Estimates, from a fitted model

ML-estimated thermal conductivity [W/mK]
Ca0.2Ba0.8H2O2: 1.97
Dy1.8La1.2NbO7: 0.90
Rh0.985Te0.05Se1.95: 5.1
Zr0.8Ti0.2CoSb: 11.6
GaNa3Se3 [P213, no. 198]: 1.12
HoNiCl2O: 2.20
NiZr4Sb2: 8.9
LiTa2LaO7 [I41/acd, no. 142]: 1.56
Mg0.9Sr0.1F2: 6.0
Na3LaBr6: 0.68
Na3VSe4: 0.84
HgLi2Cl4 [Pnma, no. 62]: 0.69
BiCoSe [P21/c, no. 14]: 2.75
Nd0.25Ca0.75Sc0.9Sb: 5.2
Cu2Na4Rb2O5: 1.71
BiHgCl2O [Cmcm, no. 63]: 0.55